W<sub>3</sub>Al/ZrO<sub>2</sub> interface, with 4.5 interfacial O atoms per nm² | ML-r2SCAN meta-GGA (remark: a learned potential made the glass; this method failed a lab check) | effective work function: 4.05 eV
HfNi<sub>2</sub>Si<sub>2</sub> on In<sub>2</sub>AsP (110) | ML-r2SCAN with HSE06 band edges (remark: this method failed a lab check) | electron barrier: -0.10 eV
TaN (10-10) (P-6m2)/Li<sub>2</sub>Se (111) interface, lattice match 4 | ML-r2SCAN+rVV10 (remark: this method failed a lab check) | work of separation: 0.45 J/m²
crystalline V<sub>3</sub>ZrN<sub>4</sub>/Al<sub>2</sub>O<sub>3</sub> interface | ML-r2SCAN meta-GGA (remark: a learned potential made the glass) | unrelaxed work of separation: 1.37 J/m²
CoSr/ZrO<sub>2</sub> interface | ML-r2SCAN meta-GGA (remark: a learned potential made the glass; this method failed a lab check) | effective work function: 3.54 eV
Hf<sub>5</sub>Au<sub>3</sub>Se [P6<sub>3</sub>/mcm, no. 193] | ML-r2SCAN meta-GGA | predicted band gap: 0.00 eV
Hf(0001) on Sr-ended SrZrO3(010) (orthorhombic perovskite structure) | ML-r2SCAN+rVV10 (remark: this method failed a lab check) | work of separation: 1.49 J/m²
cubic CdSe (110)/Ba<sub>3</sub>V<sub>2</sub>O<sub>8</sub> (0001) | ML-r2SCAN+rVV10 with HSE06 band edges | valence offset (film less substrate): 1.10 eV
HfSe<sub>2</sub> monolayer supported on Re (0001) | ML-r2SCAN+rVV10 with HSE06 band edges (remark: this method failed a lab check) | electron barrier: 0.21 eV
PdCoO2 on F-terminated diamond(001) | ML-r2SCAN meta-GGA | interface energy: -4.50 J/m²
apatite-type Ba<sub>5</sub>(PO<sub>4</sub>)<sub>3</sub>Cl, migration of the chlorine vacancy, ion charge: -1, path: the easiest | ML-HSE06 on a learned potential's paths | migration barrier: 0.69 eV
TiAlN<sub>2</sub> (001) [rock salt (100)] deposited on Ge<sub>3</sub>N<sub>4</sub> (10-10) | ML-r2SCAN+rVV10 with HSE06 band edges (remark: this method failed a lab check) | electron barrier: 1.27 eV
Na<sub>2</sub>La<sub>2</sub>Hf<sub>2</sub>GeO<sub>10</sub> [I4/mmm, no. 139] | ML-r2SCAN meta-GGA | shear modulus: 63 GPa
amorphous Sn76Ga12B12 oxide | ML-r2SCAN with HSE06's shift (remark: a learned potential made the glass; this method failed a lab check) | predicted Tauc gap: 2.46 eV
Ti<sub>2</sub>Al<sub>2</sub>CrNiIrRh [P4mm, no. 99] | ML-r2SCAN meta-GGA | shear modulus: 98 GPa
In0.9375Ga0.0625As/In0.25Al0.75P on Al0.6875Ga0.3125As(001) | ML-HSE06 + SOC (remark: this method failed a lab check) | electron barrier from the first layer into the second: 0.59 eV
ordered Pr<sub>2</sub>Mo<sub>0.4</sub>W<sub>0.6</sub>N<sub>4</sub> [Fddd, no. 70], at a temperature of 300 K | ML-r2SCAN meta-GGA | isotopically pure lattice thermal conductivity: 2.76 W/(m K)
Pd3Te2 [R-3c] | ML-r2SCAN meta-GGA | plasma frequency: 4.17 eV
CuAl<sub>2</sub> (101)/Mg<sub>3</sub>Nb<sub>6</sub>O<sub>11</sub> (11-20) interface | ML-r2SCAN+rVV10 (remark: this method failed a lab check) | work of separation: 1.88 J/m²
ordered Hf<sub>0.0625</sub>Zr<sub>0.9375</sub>O<sub>2</sub> [P1, no. 1], at a temperature of 300 K | ML-r2SCAN meta-GGA | isotopically pure lattice thermal conductivity: 7.2 W/(m K)
MgAl<sub>3</sub>GeN<sub>5</sub> [P2<sub>1</sub>, no. 4], (102)-oriented surface | ML-DFT (PBEsol) | surface energy: 2.07 J/m²
Cu<sub>3</sub>TaSe<sub>4</sub> (110)/Si (110), lattice match 4 | ML-r2SCAN+rVV10 with HSE06 band edges | valence offset (film less substrate): -0.69 eV
germanium-antimony-sulfur glass (30 at.% Ge, 11 at.% Sb and 59 at.% S) | ML-r2SCAN+D3 (remark: a learned potential made the glass) | predicted gap without tail states: 2.01 eV
Ag2O [P21212], temperature: 300 | ML-r2SCAN meta-GGA | mean lattice thermal conductivity with one isotope of each element at 300 K by the Boltzmann equation in r2SCAN: 1.76 W/(m K)